- FeBa2F6 (Cmce): ML-r²SCAN highest polar LO phonon frequency 478 cm⁻¹
- Rh3Ru8Mo2Ta4Sc7 (P-3m1): ML-r²SCAN lightness in the CIE L*a*b* color space 78.4